Surrogate-model predictions

* YCo5 (10-10)/TiAl3 (101) junction: ML-estimated r2SCAN+rVV10 work of separation 4.56 J/m²
* Xe (110)/Si2CN4 (100) junction: ML-estimated r2SCAN+rVV10 work of separation 0.19 J/m²
* Ag2BaSnS4 (100)/BaS3 (101) junction: ML-estimated r2SCAN+rVV10 work of separation 0.64 J/m²
* Au (100)/AuSn (0001) junction: ML-estimated r2SCAN+rVV10 work of separation 2 J/m²
* TiSi (001)/Cu (111) junction: ML-estimated r2SCAN+rVV10 work of separation 2.88 J/m²
* TiSe (10-10)/V2C (111) junction: ML-estimated r2SCAN+rVV10 work of separation 3.18 J/m²
* Cr3C2 (001)/SrF2 (110) junction: ML-estimated r2SCAN+rVV10 (remark: this method failed a lab check: work of separation) work of separation 0.66 J/m²
* Sb (0001)/K2PtCl6 (111) junction: ML-estimated r2SCAN+rVV10 (remark: this method failed a lab check: work of separation) work of separation 0.27 J/m²
* Ir (001)/MoO2 (100) interface: ML-estimated r2SCAN+rVV10 (remark: this method has passed no lab check, and failed one on pairs that react) work of separation 2.27 J/m²
* Pm-3m HoMg(110) on Pnnm Ti2Se(010): ML-estimated r2SCAN+rVV10 work of separation 2.41 J/m²
* BaSnO3 (100)/SrS (100) junction: ML-estimated r2SCAN+rVV10 work of separation 2.33 J/m²
* Ta (100)/Co2MnGa (100) junction: ML-estimated r2SCAN+rVV10 work of separation 5.09 J/m²
* CsGeI3 (11-20)/CdSnAs2 (110) junction: ML-estimated r2SCAN+rVV10 work of separation 0.35 J/m²
* NbPd3 (112)/Hf3AlN (001) junction: ML-estimated r2SCAN+rVV10 work of separation 3.82 J/m²
* PdSi (101)/Hf (10-10) junction: ML-estimated r2SCAN+rVV10 work of separation 3.62 J/m²
* P4/mmm FePt(001) on R-3m KLaO2(0001): ML-estimated r2SCAN+rVV10 (remark: this method failed a lab check: work of separation) work of separation 0.54 J/m²